Estimates, from a fitted model

For each compound: ML-estimated enthalpy of formation ΔH_f [eV/atom]; ML-estimated bulk modulus [GPa]; ML-estimated volume per atom [Å³]
TaI₅ is -0.47 11.2 39
LiS is -1.1 31.8 17.0
MgNb is 0.06 83 19.4
Al0.39Ga1.61O3 is -2.5 188 10.2
BO is -2.1 43.1 11.3
Tb2Re2O7 is -2.7 187 12.3
AgSn₂ is -0.02 61 24
SnRh2N is -0.28 186 13.6
Ce₂MnGe₃ is -0.74 76 22
CaTb₂ is -0.02 28.3 36
Mg₀.₉₈Ca₀.₀₂HF (P4₂/mnm, #136) is -2.1 71 10.1
La₅In₃ is -0.52 44.0 33
Cu₂BrO₃ is -0.54 39.4 14.9
Nb7Cr is 0.01 176 17.4
NBr is 0.23 7.5 28
Tl₃GePdCl₉ is -1.0 18.1 28
P₃Co₂Ge₄ is -0.31 127 15.4
Ba₂Sb is -1.0 28.0 42
HfTa₂ is -0.05 147 19.7
Ir₁.₃₈Al₀.₆₂ is -0.55 284 14.0
Ca₃Al₃Zn₅F₂₅ is -3.4 75 12.1
GdAlS₃ is -1.8 78 20
RuGe₂ is -0.27 169 15.3
GdB2 is -0.66 148 12.4
Si₉Al is 0.00 89 19.6
Ti₈Cd₄₁ is -0.05 71 21
Ag1.92Na0.08O3 is -0.08 101 12.4
TiSi3H2O9 is -2.7 49.1 11.7
Ba₂AlTaO₆ is -3.4 171 12.8
NaH₂ClO (Cmcm, #63) is -1.5 22.7 13.6
SrGa₁.₃₃Al₀.₆₇O₄ is -2.9 95 14.2
Sb5In3 (P63/mcm) is -0.10 43.7 29